Surrogate-model predictions for real and hypothetical materials (not calculations):

Calculations on Ba(Br2)2 (P2/m) with ML-r²SCAN and HSE06 yield an ionic contribution to the dielectric constant of 7.
Calculations on Ba6RhN2I3 (#2) with ML-DFT (r2SCAN) yield an ionic contribution to the dielectric constant of 13.
With ML-DFT (r2SCAN), we obtain for CdGa2SnP4 (#82) an ionic contribution to the dielectric constant of 2.4.
With ML-DFT (r2SCAN), we obtain for CdCaSn2O6 (#166) an ionic contribution to the dielectric constant of 10.
With ML-DFT (r2SCAN), we obtain for ordered Gd2Sn0.5Ge1.5O7 (#216) an ionic contribution to the dielectric constant of 14.
With ML-DFT (r2SCAN), we obtain for Ba3V4O13 (#2) an ionic contribution to the dielectric constant of 9.
Calculations on ordered MgSTe3 (#148) with ML-r²SCAN and r²SCAN+rVV10 yield an ionic contribution to the dielectric constant of 9.
Calculations on BaMn(GaO3)2 (#148) with ML-r²SCAN+U and HSE06 yield an ionic contribution to the dielectric constant of 8.
With ML-r²SCAN and HSE06, we obtain for Ba2Gd(AlO3)2Cl (#11) an ionic contribution to the dielectric constant of 10.
With ML-r²SCAN and r²SCAN+rVV10, we obtain for Ba2GeTe2Se2 (P21/m) an ionic contribution to the dielectric constant of 6.
Calculations on HgBeS2 (#115) with ML-r²SCAN and r²SCAN+rVV10 yield an ionic contribution to the dielectric constant of 7.
With ML-DFT (r2SCAN), we obtain for HoScS3 (#62) an ionic contribution to the dielectric constant of 14.
With ML-DFT (r2SCAN), we obtain for ordered FeSe0.75S0.25 (#15) an ionic contribution to the dielectric constant of 2.3.
With ML-DFT (r2SCAN), we obtain for LiYS2 (#166) an ionic contribution to the dielectric constant of 14.
With ML-DFT (r2SCAN), we obtain for Ga2Si2O7 (#14) an ionic contribution to the dielectric constant of 5.
With ML-r²SCAN+U and HSE06, we obtain for C10H16Cl2N4O8 (P-1) an ionic contribution to the dielectric constant of 1.8.
Calculations on yttrium polyphosphate (YP3O9) (#11) with ML-DFT (r2SCAN) yield an ionic contribution to the dielectric constant of 3.2.
Calculations on Ge2Te2S (#43) with ML-r²SCAN and r²SCAN+rVV10 yield an ionic contribution to the dielectric constant of 2.9.
Calculations on OS (#166) with ML-r²SCAN and r²SCAN+rVV10 yield an ionic contribution to the dielectric constant of 0.6.
Calculations on Rb2FeF4 (I4/mmm) with ML-r²SCAN+U and HSE06 yield an ionic contribution to the dielectric constant of 5.
With ML-PBEsol+U, we obtain for hafnium molybdate (HfMo2O8) (#2) an ionic contribution to the dielectric constant of 9.
With ML-DFT (r2SCAN), we obtain for CaZnS2 (#8) an ionic contribution to the dielectric constant of 5.
Calculations on BaFe2F8 (Immm) with ML-r²SCAN+U and HSE06 yield an ionic contribution to the dielectric constant of 8.
Calculations on Ti2Fe3Sb2 (#160) with ML-r²SCAN and r²SCAN+rVV10 yield an ionic contribution to the dielectric constant of 22.
Calculations on clinopyroxene CaMnGe2O6 with ML-r²SCAN+U and HSE06 yield an ionic contribution to the dielectric constant of 7.
Calculations on Ba10(PO4)6Se (#147) with ML-DFT (r2SCAN) yield an ionic contribution to the dielectric constant of 9.
Calculations on Ba2Gd(GaO3)2Br (#11) with ML-r²SCAN and HSE06 yield an ionic contribution to the dielectric constant of 11.
Calculations on Na2SiO3 (C2/c) with ML-DFT (r2SCAN) yield an ionic contribution to the dielectric constant of 3.4.
Calculations on ScInFe2O6 (#122) with ML-r²SCAN+U and HSE06 yield an ionic contribution to the dielectric constant of 15.
Calculations on Li3IrF7 (#8) with ML-PBEsol+U yield an ionic contribution to the dielectric constant of 3.8.
With ML-r²SCAN+U and HSE06, we obtain for Na2Cr2O7 (Pnnm) an ionic contribution to the dielectric constant of 3.2.
Calculations on NdRuO3 perovskite with ML-r²SCAN+U and HSE06 yield an ionic contribution to the dielectric constant of 11.